ML estimates for real and hypothetical materials (not first-principles results).

Calculations on fcc Cu(110) covered by cubic RuGe(100), fit 3 with ML-r2SCAN+rVV10 (remark: this method failed a lab check) yield a work of separation of 3.20 J/m².

With ML-r2SCAN+rVV10, we obtain for orthorhombic CsRbPdSe2 in Imm2 an electron effective mass of 0.90 m_e.

With ML-r2SCAN with HSE06 band edges, we obtain for the point defect Br(O) in tetragonal Sr3Sc2O6 in I4/mmm (remark: further charges may be stable) a transition level above valence band (0/-1) of 3.83 eV.

Calculations on monoclinic gallium orthovanadate in C2/m with ML-hybrid DFT (HSE06) yield a static dielectric constant of 24.3.